ML-r²SCAN+rVV10 gives amorphous La53B47 oxynitride with 36% N (remark: a learned potential made the glass) a Young's modulus of 72 GPa.